# Predictions of a model fitted to DFT for possibly hypothetical materials (not calculations)

R3m GeTe(11-20) on Cmc21 SrBi2Ta2O9(100) by ML-r2SCAN+rVV10 -> dipole potential step across the interface -0.40 eV